| Formula | Space group | Theory | Energy of formation [eV/atom] |
|---|---|---|---|
| In1 Ti2 Zn2 | P4/m | ML-r2SCAN | -0.23 |
| Ag48 Bi15 Nb1 Ta16 | Pmc21 | ML-r2SCAN | 0.11 |
| Ca4La8Ir3Pd3 | Pmmm | ML-r2SCAN | -0.57 |
| Fe3 In2 Pd17 Ru4 Sr8 Th2 | P4mm | ML-r2SCAN | -0.46 |
| Au3 La1 Sc1 | P4/nmm | ML-r2SCAN | -0.85 |
| Co2 O6 V1 | P-31m | ML-r2SCAN | -1.60 |
| Ca4Te3Se | Fmm2 | ML-r2SCAN+rVV10 | -1.93 |
| Ga2La2O(AsO4)2 | P21/c | ML-r2SCAN | -2.44 |
| Y5Rh3 | I4/mcm | ML-r2SCAN | -0.70 |
| As1 Ge1 Y1 Zr1 | R3m | ML-r2SCAN+rVV10 | -1.26 |
| F4 H1 P1 | Pnma | ML-r2SCAN | -2.30 |
| La6ZnIn3O3 | Ama2 | ML-r2SCAN | -1.73 |